Machine-learning estimates, not calculations

* Mo(110) deposited on MoSi2(110) (molybdenum disilicide structure): estimated r2SCAN+rVV10 (remark: this method has passed no lab check, and failed one on pairs that react) reversible work per unit area to separate the interface into two free surfaces 4.73 J m⁻²
* P2/c ZnWO4(010) on R-3 BaSnF6(01-12): estimated r2SCAN+rVV10 work per unit area to separate the interface into two free surfaces 0.65 J m⁻²
* Ba3SnO(111)/Co2AlSi2(0001): estimated r2SCAN+rVV10 work per unit area to separate the interface into two free surfaces 2.06 J m⁻²
* Hf2Ge(101)/YMg(110): estimated r2SCAN+rVV10 work per unit area to separate the interface into two free surfaces 2.35 J m⁻²
* Pm-3m MgAg(110) on I4/mcm Zr2Ni(211): estimated r2SCAN+rVV10 work per unit area to separate the interface into two free surfaces 2.59 J m⁻²
* LaSe(100)/TiRu(110): estimated r2SCAN+rVV10 work per unit area to separate the interface into two free surfaces 2.33 J m⁻²
* CuFeO2(01-12)/SrS(100): estimated r2SCAN+rVV10 work per unit area to separate the interface into two free surfaces 0.68 J m⁻²
* Sn(110)/TaP(001): estimated r2SCAN+rVV10 work per unit area to separate the interface into two free surfaces 3.22 J m⁻²